Surrogate-model predictions for materials that may not exist.

ML-r²SCAN with HSE06 band edges run on MgSeO4 in Cmcm, Li on Mg's site (remark: further charges may be stable) finished: (−1/0) CTL above the VBM = 1.65 eV
ML-r²SCAN with HSE06 band edges run on Ga2AsP in R3m, Si on P's site (remark: further charges may be stable) finished: (−1/0) CTL above the VBM = 0.04 eV